A fitted model's guesses for possibly hypothetical materials (not calculations)

BaIr5Sn2 (Immm) / ML-DFT-r2SCAN / solar absorptance of an opaque sample: 39.3 %